monoclinic In$_3$C [P2$_1$/m] was studied in ML-r2SCAN, where its single-crystal elastic constant C13 equals 28 GPa.